crystal; symmetry; theory; result
Ga1 In1 Ir3 Mg1 Sc4; #157; ML-DFT-r2SCAN; Young's modulus E 105 GPa
strontium mercury lead oxide (Sr10Hg3Pb5O18); #44; ML-DFT-r2SCAN; vibrational Helmholtz energy A_vib at 600 K -136 meV per atom